Q: What does ML-DFT-r2SCAN give for orthorhombic La2Zr3TiFe8Ni7 (space group No. 63)?
A: The Im(ε) at 633 nm is 24.7.

Q: What does ML-DFT-r2SCAN give for orthorhombic Rh2CoSn (space group No. 69)?
A: The Im(ε) at 633 nm is 23.5.

Task: estimate the ML-DFT-r2SCAN result for tetragonal BiPd7Ge2 (space group No. 139).
Answer: Im(ε) at 633 nm 20.2

Q: What does ML-DFT-r2SCAN give for cubic SrIrP (space group No. 198)?
A: The Im(ε) at 633 nm is 15.5.

Task: estimate the ML-DFT-r2SCAN result for cubic YAu4As (space group No. 216).
Answer: Im(ε) at 633 nm 29.3

Task: estimate the ML-DFT-r2SCAN result for tetragonal Hf3Zr8Sc2In3N5 (space group No. 123).
Answer: Im(ε) at 633 nm 19.9

Task: estimate the ML-DFT-r2SCAN result for tetragonal Sr2Cu4MgGe3 (space group No. 115).
Answer: Im(ε) at 633 nm 12.1

Q: What does ML-DFT-r2SCAN give for hexagonal Sr2Pt3Fe (space group No. 194)?
A: The Im(ε) at 633 nm is 18.7.

Task: estimate the ML-DFT-r2SCAN result for orthorhombic CoPtGe2 (space group No. 26).
Answer: Im(ε) at 633 nm 23.1

Task: estimate the ML-DFT-r2SCAN result for La4RhPd3 (space group I4/mmm).
Answer: Im(ε) at 633 nm 20.8

Q: What does ML-DFT-r2SCAN give for monoclinic SrLaIr2 (space group No. 11)?
A: The Im(ε) at 633 nm is 17.4.

Task: estimate the ML-DFT-r2SCAN result for tetragonal ordered Ca0.5Ba0.5Au2 (space group No. 119).
Answer: Im(ε) at 633 nm 12.3

Task: estimate the ML-DFT-r2SCAN result for tetragonal Sc5Ir4Sn (space group No. 123).
Answer: Im(ε) at 633 nm 16.6

Q: What does ML-DFT-r2SCAN give for tetragonal Th10TaAlSb4 (space group No. 97)?
A: The Im(ε) at 633 nm is 21.6.

Q: What does ML-DFT-r2SCAN give for tetragonal Zr2MoCo (space group No. 123)?
A: The Im(ε) at 633 nm is 23.4.

Q: What does ML-DFT-r2SCAN give for orthorhombic Al2Ru2Zn (space group No. 71)?
A: The Im(ε) at 633 nm is 17.9.